Machine-learning estimates, not calculations

crystal	symmetry	case	method	remark	result
rutile SnO2	P42/mnm	Mo on Sn's site next to Se on O's site	ML-predicted hybrid DFT (HSE06)	shallow levels aren't counted	transition level below conduction band (+1/0) 0.28 eV
α-Al<sub>2</sub>O<sub>3</sub>	-	Co interstitial paired with a substitutional Ge impurity at the Al site	ML-hybrid DFT (HSE06)	shallow levels aren't counted	transition level below conduction band (+4/+3) 7.68 eV
wurtzite AlN	P63mc	B on Al's site next to O on N's site	ML-predicted hybrid DFT (HSE06)	shallow levels aren't counted	transition level below conduction band (+1/-1) 0.55 eV
B1 MgO	-	substitutional Se impurity at the O site paired with a substitutional Hf impurity at the Mg site	ML-estimated hybrid DFT (HSE06)	shallow levels aren't counted	transition level below conduction band (+4/+3) 6.42 eV
cubic O<sub>3</sub>Sc<sub>2</sub>	#206	C interstitial paired with a substitutional Cu impurity at the Sc site	ML-predicted hybrid DFT (HSE06)	shallow levels aren't counted	transition level below conduction band (-2/-3) 0.87 eV
wurtzite GaN	P63mc	Cl on N's site next to interstitial Ni	ML-predicted hybrid DFT (HSE06)	shallow levels aren't counted	transition level below conduction band (+4/+3) 3.13 eV
hexagonal La2O3	P-3m1	N on O's site next to interstitial K	ML-hybrid DFT (HSE06)	shallow levels aren't counted	transition level below conduction band (+5/+3) 3.69 eV
zinc blende GaSb	-	substitutional Re impurity at the Ga site paired with a substitutional Al impurity at the Ga site	estimated hybrid DFT (HSE06)	shallow levels aren't counted	transition level below conduction band (+2/+1) 0.71 eV
2H-Se<sub>2</sub>W	-	substitutional Zr impurity at the W site paired with a substitutional Lu impurity at the W site	ML-hybrid DFT (HSE06)	shallow levels aren't counted	transition level below conduction band (+1/0) 1.38 eV
monoclinic O<sub>2</sub>Zr	#14	Fe interstitial paired with a substitutional Sr impurity at the Zr site	estimated hybrid DFT (HSE06)	shallow levels aren't counted	transition level below conduction band (+3/+1) 4.6 eV
N<sub>2</sub>OSi<sub>2</sub>	#36	substitutional I impurity at the O site paired with a substitutional F impurity at the O site	estimated hybrid DFT (HSE06)	shallow levels aren't counted	transition level below conduction band (+2/0) 3.45 eV
α-quartz O<sub>2</sub>Si	#154	K interstitial paired with the Cu interstitial	estimated hybrid DFT (HSE06)	shallow levels aren't counted	transition level below conduction band (+3/+2) 6.84 eV
ZB InP	-	substitutional C impurity at the P site paired with a substitutional B impurity at the In site	ML-estimated hybrid DFT (HSE06)	shallow levels aren't counted	transition level below conduction band (+2/-1) 1.31 eV
beta-Ga<sub>2</sub>O<sub>3</sub>	-	F interstitial paired with a substitutional Sb impurity at the Ga site	estimated hybrid DFT (HSE06)	shallow levels aren't counted	transition level below conduction band (+1/-1) 0.49 eV
O<sub>4</sub>SiZr	#141	substitutional P impurity at the Si site paired with a substitutional Ba impurity at the Si site	surrogate hybrid DFT (HSE06)	shallow levels aren't counted	transition level below conduction band (+3/+2) 6.18 eV
zinc-blende ZnS	F-43m	O on S's site next to Y on Zn's site	ML-estimated hybrid DFT (HSE06)	shallow levels aren't counted	transition level below conduction band (+1/-1) 0.25 eV
zinc blende GeSi	-	substitutional C impurity at the Si site paired with a substitutional C impurity at the Ge site, an ordered alloy	ML-estimated hybrid DFT (HSE06)	shallow levels aren't counted	transition level below conduction band (0/-1) 0.2 eV
HfO<sub>4</sub>Si	#141	antisite Si on the Hf sublattice paired with a substitutional In impurity at the Si site	estimated hybrid DFT (HSE06)	shallow levels aren't counted	transition level below conduction band (-1/-2) 1.69 eV
2H-MoS<sub>2</sub>	-	substitutional F impurity at the S site paired with a substitutional B impurity at the Mo site	ML-predicted hybrid DFT (HSE06)	shallow levels aren't counted	transition level below conduction band (0/-1) 1.15 eV
zinc blende SeZn	#216	substitutional Ti impurity at the Zn site paired with a substitutional C impurity at the Zn site	ML-hybrid DFT (HSE06)	shallow levels aren't counted	transition level below conduction band (+2/+1) 1.38 eV
beta-Si3N4	P63/m	I on N's site next to a vacancy of N	ML-predicted hybrid DFT (HSE06)	shallow levels aren't counted	transition level below conduction band (-2/-3) 0.46 eV
cubic CeO<sub>2</sub>	-	substitutional Y impurity at the Ce site paired with a substitutional Al impurity at the Ce site	estimated hybrid DFT (HSE06)	shallow levels aren't counted	transition level below conduction band (0/-2) 2.33 eV
argutite (GeO<sub>2</sub>)	-	substitutional P impurity at the Ge site paired with a substitutional Cu impurity at the Ge site	estimated hybrid DFT (HSE06)	shallow levels aren't counted	transition level below conduction band (+1/0) 3.23 eV
Cu<sub>2</sub>O	#224	Be interstitial paired with a substitutional Nb impurity at the Cu site	ML-hybrid DFT (HSE06)	shallow levels aren't counted	transition level below conduction band (+1/0) 0.45 eV
anatase O<sub>2</sub>Ti	#141	Ni interstitial paired with a substitutional Y impurity at the Ti site	ML-hybrid DFT (HSE06)	shallow levels aren't counted	transition level below conduction band (+1/0) 1.17 eV
BN	F-43m	F on N's site next to F on N's site	ML-estimated hybrid DFT (HSE06)	shallow levels aren't counted	transition level below conduction band (+4/+2) 3.99 eV
wurtzite BeO	P63mc	C on O's site next to a vacancy of O	ML-predicted hybrid DFT (HSE06)	shallow levels aren't counted	transition level below conduction band (+3/+2) 8.09 eV
GaInO<sub>4</sub>Zn	#10	antisite Zn on the Ga sublattice paired with a substitutional Fe impurity at the In site, an ordered alloy	ML-hybrid DFT (HSE06)	shallow levels aren't counted	transition level below conduction band (+1/0) 2.67 eV
2H-S<sub>2</sub>W	#194	substitutional Re impurity at the W site paired with a substitutional F impurity at the S site	surrogate hybrid DFT (HSE06)	shallow levels aren't counted	transition level below conduction band (+1/0) 1.02 eV
4H-CSi	-	H interstitial paired with a substitutional K impurity at the Si site	ML-predicted hybrid DFT (HSE06)	shallow levels aren't counted	transition level below conduction band (-1/-2) 0.99 eV